Estimates, from a fitted model

Columns: ML-estimated band gap [electron-volts]; ML-estimated bulk modulus K [GPa]; ML-estimated atomic volume Ω [Å³ per atom]; ML-estimated enthalpy of formation ΔH_f [eV per atom]; ML-estimated Debye temperature [K]
HfTeS = 0.69 35.5 26.2 -1.37 190
CsHMoO4 = 4.25 18.8 17.90 -1.93 190
TmVTe4 = 0.20 35.0 28.1 -0.78 170
CuGaS1.19Se0.81 = 2.10 83 19.91 -0.67 310
Al4InTe3 (I4/mcm) = 1.20 35.2 27.4 -0.36 210
As5O8 = 4.01 16.4 15.96 -1.37 240
Ge2Sb1.4Bi0.6Te4Se (R-3m) = 0.50 40.9 28.8 -0.24 180
Tl0.3Cs1.7NaVCl6 = 2.44 19.8 28.2 -1.93 180